Estimates, from a fitted model

Columns: ML-estimated formation enthalpy [eV/at.]; ML-estimated average atomic volume [Å³ per atom]; ML-estimated modulus of elasticity [gigapascals]
Cs4CdCl6 [R-3c] | -2.1 35.4 19.0
La6Ta2Ag2O15 | -3.2 14.63 148
Na6CSe3O14 | -1.6 13.61 45.0
TaCd2Cl9 | -1.4 26.0 21.6
CoCl5 | -0.57 25.1 18.6
SeF6 | -1.6 14.77 10.6
LiNbCl6 | -1.6 23.8 23.3
ordered K1.5Li1.5Sb | -0.60 30.1 28.4
LuNbRe2PbO9 | -2.3 12.77 177
MgHg2SeS2 | -0.68 25.1 44.3
Zn7Ru6 | -0.10 13.72 210
Na5Sb3F14 | -2.7 15.06 37.9
HfZn2.3Ni0.7 | -0.40 15.42 144
Au2Se3 | 0.00 23.5 35.7
Pr0.88Ca0.12MnO3 | -2.9 11.88 175
LiAlAg4O4 | -1.3 13.56 59
Mg5Bi3 | -0.31 27.7 35.9
Sc5Tl3 | -0.46 23.2 92
MgCr4 | 0.13 13.66 173
Rh13Ir3 | 0.00 13.79 407
Tb3Co8Te4 | -0.58 17.58 114
K2S2Sn2Te3 | -0.71 33.1 24.6
TiMn3 | -0.23 12.98 188
RhMn2 | -0.27 13.82 189